Predictions of a model fitted to DFT for materials that may not exist (not calculations).

ML-r²SCAN gives BiMo on amorphous ZrO2 (remark: a learned potential made the glass; this method failed a lab check) an effective gate work function φ_m,eff of 4.30 eV. ML-r²SCAN predicts that crystalline WNbC2 on amorphous HfO2 with 2 O/nm² between them (remark: a learned potential made the glass; this method failed a lab check) has an effective gate work function φ_m,eff of 5.02 eV. ML-r²SCAN gives a-ZrO₂ covered by crystalline HfZrN₂, with 4.5 O/nm² at the interface (remark: a learned potential made the glass; this method failed a lab check) an effective gate work function φ_m,eff of 3.79 eV. ML-r²SCAN gives a-HfO₂ covered by largely disordered W₃Zr (remark: a learned potential made the glass; this method failed a lab check) an effective gate work function φ_m,eff of 3.71 eV. ML-r²SCAN predicts that a-Al₂O₃ covered by SbCa (remark: a learned potential made the glass; this method failed a lab check) has an effective gate work function φ_m,eff of 3.53 eV. ML-r²SCAN gives a-ZrO₂ covered by ScTa (remark: a learned potential made the glass; this method failed a lab check) an effective gate work function φ_m,eff of 3.62 eV. ML-r²SCAN predicts that a-ZrO₂ covered by BaZr, with 4.5 O/nm² at the interface (remark: a learned potential made the glass; this method failed a lab check) has an effective gate work function φ_m,eff of 3.45 eV. ML-r²SCAN gives a-SiO₂ covered by Tl₃Pb (remark: a learned potential made the glass; this method failed a lab check) an effective gate work function φ_m,eff of 3.72 eV.